crystal; space group; method; result
Ag2Mg3S7; P21/m; ML-r2SCAN; below-gap reflectance 0.189
Ac2La(OH)O4; Cmc21; ML-r2SCAN shifted to the HSE06 gap; lowest photon energy with direct absorption coefficient α_dir ≥ 10 μm⁻¹ 5.99 eV